Estimates from a network trained on simulations for known or invented materials.

| Formula | Symmetry | Method | Remark | Result |
|---|---|---|---|---|
| NaZn3GeRh2C | Fd-3m | ML-r²SCAN | without LO-TO splitting | top optical phonon 729 cm-1 |
| amorphous Ge13Sb15Se72 | - | an ML model of a learned potential | - | density 4.51 g/cm³ |